# ML estimates for known or invented materials (not first-principles results)

When a sodium telluride (111) (Fm$\bar{3}$m)/gallium oxide (01$\bar{1}$2) (R$\bar{3}$c) junction is calculated with ML-r2SCAN+rVV10 with HSE06 band edges, the VBO (Na$_2$Te − Ga$_2$O$_3$) is 2.24 eV.
We ran ML-r2SCAN+rVV10 with HSE06 band edges on Fm-3m KBr(100) on P4/n SrBr2(100) and found that its VBO (KBr − SrBr$_2$) is -0.20 eV.
When a germanium dioxide (10$\bar{1}$0) (P3$_1$21)/bismuth germanate (110) (I$\bar{4}$3d) junction is calculated with ML-r2SCAN+rVV10 with HSE06 band edges, the VBO (GeO$_2$ − Bi$_4$Ge$_3$O$_{12}$) is -1.43 eV.
We ran ML-r2SCAN+rVV10 with HSE06 band edges on I23 Bi12GeO20(100) on I41/amd ScVO4(110) and found that its VBO (Bi$_{12}$GeO$_{20}$ − ScVO$_4$) is 1.24 eV.
When F-43m BN(110) on Pm-3m K3OI(100) is calculated with ML-r2SCAN+rVV10 with HSE06 band edges, the VBO (BN − K$_3$OI) is -1.60 eV.
We ran ML-r2SCAN+rVV10 with HSE06 band edges on a silicon(100) (Fd$\bar{3}$m)/GeAsSe(001) (Pnna) junction and found that its VBO (Si − GeAsSe) is 0.74 eV.
When R-3m NaErS2(10-14) on Fm-3m BaF2(111) is calculated with ML-r2SCAN+rVV10 with HSE06 band edges (remark: 4f levels left out), the VBO (NaErS$_2$ − BaF$_2$) is 4.43 eV.
When Pm-3m Ca3SnO(110) on Fm-3m MgSe(100) is calculated with ML-r2SCAN+rVV10 with HSE06 band edges, the VBO (Ca$_3$SnO − MgSe) is 3.23 eV.
We ran ML-r2SCAN+rVV10 with HSE06 band edges on P-3m1 Ba5Nb4O15(0001) on P42/mnm TiO2(110) and found that its VBO (Ba$_5$Nb$_4$O$_{15}$ − TiO$_2$) is 1.43 eV.
We ran ML-r2SCAN+rVV10 with HSE06 band edges on a ruthenium diphosphide (010) (Pnnm)/strontium bromide (100) (P4/n) junction and found that its VBO (RuP$_2$ − SrBr$_2$) is 1.80 eV.
When a sodium bromide (100) (Fm$\bar{3}$m)/Pb$_2$ZrTiS$_6$(110) (I4mm) [perovskite (100)] junction is calculated with ML-r2SCAN+rVV10 with HSE06 band edges, the VBO (NaBr − Pb$_2$ZrTiS$_6$) is -1.64 eV.
When a strontium sulfide (100) (Fm$\bar{3}$m)/Sr$_3$Sn$_2$O$_7$(100) (Cmcm) junction is calculated with ML-r2SCAN+rVV10 with HSE06 band edges, the VBO (SrS − Sr$_3$Sn$_2$O$_7$) is 1.35 eV.